NaSi2As3 (P42/nmc)
functional: ML-r2SCAN, quasi-harmonic to first order
average linear CTE at 300 K (r2SCAN): 15.7 10⁻⁶/K

tetragonal ordered HgTe0.5Se0.5 (I-42d, No. 122)
functional: ML-r2SCAN+rVV10
αV/3 at 300 K: 5.0 10⁻⁶/K